README: all listed values are machine-learned estimates of what the stated method would give and should not be cited as calculations or measurements. Some random noise has been added.

For one zinc atom in place of a host Si atom at the Si (100) face beneath a layer of Mo (remark: an idealized interface), ML-r2SCAN meta-GGA gives the segregation energy (final minus initial energy as the dopant leaves the semiconductor interior for the best interface site) as -1.82 eV.
Q: What is the ML-HSE06 hybrid DFT E_bind (positive if bound) for neutral pair from neutral constituents for Pt substituting for Y paired with Au at an interstitial site (Pt_{Y}–Au_{i}) in cubic O3Y2 (Ia-3)? A: 2.5 eV.
For a layer of Ga (010) on a substrate of rutile-type TiO₂ (110) with sulfur at an areal density of 6.1 nm^-2 sandwiched between them (remark: not checked against measurements), the film-substrate work of separation (including relaxation, with the impurity remaining on the surface where it is more stable) expected from ML-r2SCAN meta-GGA is about 0.73 J/m^2.
Method: ML-HSE06 hybrid DFT; property: pair binding energy (> 0 is attractive) for neutral pair from neutral constituents; structure: the Al-Zn pair (Al_i–Zn_i) in hexagonal BN; value: 3.2 eV.
Note that the ML-HSE06 hybrid DFT pair binding energy (> 0 is attractive) for neutral pair from neutral constituents for the sulfur-tantalum pair (S_i–Ta_Si) in zinc-blende SiGe (F-43m, alloy in an ordered configuration) is 2.61 eV.
